Surrogate-model predictions

ML-estimated HSE06 run on wurtzite AlN [P63mc], Cl on N's site next to Sn on Al's site (remark: shallow levels aren't counted) finished: (3+/1+) CTL above the VBM = 2.77 eV
surrogate HSE06 run on monoclinic zirconium oxide, Li–Ca complex (Li_Zr–Ca_Zr) finished: pairing energy (positive if bound) for Ca_Zr (q = 0) + Li_Zr (q = 0) ⇌ (Ca_Zr-Li_Zr) (q = 0) = 1.22 eV
ML-estimated HSE06 run on disilicon dinitride oxide (Si2N2O) [Cmc21], Ni–vacancy complex (Ni_i–V_N) (remark: shallow levels aren't counted) finished: (2-/3-) CTL below the CBM = 0.13 eV
ML-HSE06 run on wurtzite zinc monoxide, In–As complex (In_Zn–As_O) finished: pairing energy (positive if bound) for E_F at midgap = 0.47 eV
ML-predicted r2SCAN run on magnesium monoxide (MgO) [Fm-3m], interstitial I diffusion, rock-salt, q=+1 finished: migration barrier = 1.07 eV
surrogate HSE06 run on beta-carborundum, O–In complex (O_C–In_Si) finished: pairing energy (positive if bound) for In_Si (q = -1) + O_C (q = +2) ⇌ (In_Si-O_C) (q = +1) = 2.09 eV
ML-HSE06 run on zinc-blende ZnS [F-43m], Ag on Zn's site next to Ca on Zn's site (remark: shallow levels aren't counted) finished: (0/1-) CTL below the CBM = 2.71 eV
ML-HSE06 run on beta-trisilicon tetranitride [P63/m], Nb–N complex (Nb_Si–N_Si) finished: pairing energy (positive if bound) for N_Si (q = -2) + Nb_Si (q = 0) ⇌ (N_Si-Nb_Si) (q = -2) = 2.43 eV
ML-r2SCAN run on zinc telluride (ZnTe) [F-43m], interstitial Ta diffusion, zinc-blende, q=+2 finished: migration barrier = 1.62 eV
estimated HSE06 run on bixbyite In2O3 [Ia-3], Y on In's site next to Zn on In's site finished: pairing energy (positive if bound) for Y_In (q = 0) + Zn_In (q = +1) ⇌ (Y_In-Zn_In) (q = +1) = 0.15 eV
estimated HSE06 run on diamond cubic elemental silicon [Fd-3m], O–Cu complex (O_i–Cu_i) finished: pairing energy (positive if bound) for neutral pair from neutral constituents = 0.24 eV
ML-estimated HSE06 run on 2H-WSe2 [P63/mmc], B on W's site next to N on Se's site finished: pairing energy (positive if bound) for B_W (q = -1) + N_Se (q = 0) ⇌ (B_W-N_Se) (q = -1) = -0.21 eV